Estimated by a model fitted to DFT

When I4/mcm Hf2Si(101) on Pmn21 Cu2CdSiSe4(010) is calculated with ML-estimated r2SCAN+rVV10 (remark: this method failed a lab check: work of separation), the ideal work of separation (W_sep) is 1.83 J m⁻². When the WB2(10-12) (P6_3/mmc)/CaAg(001) (Cmcm) interface is calculated with ML-estimated r2SCAN+rVV10, the ideal work of separation (W_sep) is 2.38 J m⁻². We ran ML-estimated r2SCAN+rVV10 on Re(0001) on a Ti-terminated PbTiO3(100) (tetragonal perovskite structure) substrate (remark: this method failed a lab check: a work of adhesion's change between two substrates) and found that its separation work is 2.03 J m⁻². We ran ML-estimated r2SCAN+rVV10 on the TiGa3(001) (I4/mmm)/Bi2GeO5(110) (Cmc2_1) interface (remark: this method failed a lab check: work of separation) and found that its ideal work of separation (W_sep) is 1.98 J m⁻². When Fm-3m LuS(100) on P4/mmm MnPt(001) is calculated with ML-estimated r2SCAN+rVV10, the ideal work of separation (W_sep) is 2.2 J m⁻². When the LaMg(100) (Pm-3m)/TiSi2(001) (Cmcm) interface is calculated with ML-estimated r2SCAN+rVV10, the ideal work of separation (W_sep) is 2.3 J m⁻². We ran ML-estimated r2SCAN+rVV10 on the TbAs(100) (Fm-3m)/ScRh3(100) (Pm-3m) interface and found that its ideal work of separation (W_sep) is 3.04 J m⁻². We ran ML-estimated r2SCAN+rVV10 on Pmmn TaNi3(010) on R-3m BaNiF6(11-20) (remark: this method failed a lab check: work of separation) and found that its ideal work of separation (W_sep) is 4.06 J m⁻². When the Ni3P(110) (I-4)/RbErS2(10-14) (R-3m) interface is calculated with ML-estimated r2SCAN+rVV10 (remark: this method failed a lab check: work of separation), the ideal work of separation (W_sep) is 0.93 J m⁻². We ran ML-estimated r2SCAN+rVV10 on the PbTe(100) (Fm-3m)/Ca3PN(100) (Pm-3m) interface and found that its ideal work of separation (W_sep) is 1.08 J m⁻². We ran ML-estimated r2SCAN+rVV10 on the LaS(100) (Fm-3m)/B13C2(01-15) (R-3m) interface and found that its ideal work of separation (W_sep) is 2.89 J m⁻². We ran ML-estimated r2SCAN+rVV10 on the TiC(100) (Fm-3m)/PtGe(011) (Pnma) interface and found that its ideal work of separation (W_sep) is 1.69 J m⁻².